# Machine-learning estimates for real and hypothetical materials (not calculations)

Formula; Symmetry; System; Functional; Result
Br1 Mo1 Se1; No. 180; T/K = 300; ML-r2SCAN; percent of heat-carrying phonon scattering due to four-phonon processes 4.40
CaZn17Hg2Se4S16; C2/c; -; ML-r2SCAN+rVV10 and r2SCAN; elastic constant C13 48 GPa
Al1 O6 Rh1 Sr3; No. 167; T/K = 300; ML-r2SCAN; ρc_v 2.58 MJ/(m³ K)
Fr2 O12 Se4 Zn3; No. 15; -; ML-r2SCAN; phonon free energy at 298 K 11 meV/atom
Fm-3m TaN(100) on Fddd TiGe2(010); -; -; ML-r2SCAN+rVV10; closest atomic contact across the interface 2.49 Å
Al4 Au1 Ni1; No. 140; -; ML-r2SCAN; imaginary part of the dielectric constant due to interband transitions at 1 eV 33.9
BaNb5O8; P4/m; -; ML-r2SCAN; universal anisotropy index A^U 0.52
TaAs (001) [I41md]/WO3 (001) [P4/nmm]; -; -; ML-r2SCAN+rVV10; closest atomic contact across the interface 2.00 Å
B9 Ce1 Cu1; No. 12; -; ML-r2SCAN; imaginary part of the dielectric constant due to interband transitions at 5 eV 8.7
Fe3NiCo2; C2/m; -; ML-r2SCAN; binding energy per atom relative to free atoms (SOC included) 4.71 eV/atom
O6 Pd1 Sr2 Y1; No. 14; -; ML-r2SCAN; plasma frequency along the direction where it is highest 1.09 eV
LaCrO4Cl; P21/m; -; ML-r2SCAN; CB1–CB2 separation 0.00 eV